This document contains no calculations or measurements, only machine-learned estimates of what each named method would give. Some random noise has been added.

The Eb for neutral defects (positive means attraction) for a nearest-neighbor Ag(W)–Hᵢ pair in 2H-WSe₂, according to ML-estimated HSE, is 0.9 eV.
This section concerns the complex formed by substitutional scandium on the yttrium site and substitutional fluorine on the oxygen site in cubic O3Y2 (Ia-3), whose pair binding energy (neutral pair from neutral constituents, isolated defects minus complex) in ML-estimated HSE is about 1.1 eV.
[ML-estimated HSE] The defect-pair binding energy (all species neutral, positive for attraction) for a complex of oxygen at a site normally held by Se and germanium at a site normally held by Mo at nearest-neighbour separation in MoSe2 monolayer is 0.2 eV.
For the Se_O–C_O pair in hexagonal lanthanum oxide, the binding energy (positive if they attract) (between neutral defects) expected from ML-estimated HSE is 0.4 eV.
Modelling the H_Te–Hf_Cd pair in zinc-blende cadmium telluride with ML-estimated HSE, one finds that the pairing energy (neutral defects, energy cost of separating the pair) is about 0.59 eV.
ML-estimated HSE predicts the binding energy for neutral defects (energy released on pairing) for the La_Cd-Ni_Cd associate in zinc-blende cadmium(II) telluride (No. 216) to be 0.8 eV.
Based on ML-estimated HSE, the E_bind for neutral defects (energy cost of separating the pair) for the Mn(Sn)-C(i) complex in α-tin monoxide is estimated at 2.64 eV.
The ML-estimated HSE prediction for the pairing energy for neutral defects (energy released on pairing) of As on O's site next to Ni on Mg's site in MgO (Fm-3m) is 5.2 eV.
For MoTe2 monolayer with an extra chlorine atom on the monolayer sitting right next to the aluminum adatom, the pair binding energy (energy of the isolated neutral defects minus that of the neutral pair) expected from ML-estimated HSE is 2.61 eV.
System: the boron-tellurium pair (B_i–Te_O) in α-stannous oxide (P4/nmm, No. 129); functional: ML-estimated HSE; complex binding energy (positive if bound) for neutral pair from neutral constituents: about -0.1 eV.
For the binding energy (positive if they attract) (between neutral defects) for the complex formed by a scandium-site vacancy and a copper interstitial defect in cubic Sc2O3, the ML-estimated HSE value is 7.1 eV.
Q: What is the ML-estimated HSE binding energy (isolated defects minus complex) for neutral defects for an iron–nickel defect pair (Feᵢ–Ni(Ga)) in GaSb? A: 1.5 eV.
In ML-estimated HSE, the binding energy (positive if they attract) (between neutral defects) associated with W on In's site next to Zr on In's site in InGaZnO4 (P2/m, an ordered alloy) is about -0.1 eV.
The predicted binding energy (energy released when two neutral defects form a neutral pair) for the Fe_Mo substitutional defect adjacent to an added manganese atom on top of the layer in MoS2 monolayer, using ML-estimated HSE, is about 3.5 eV.
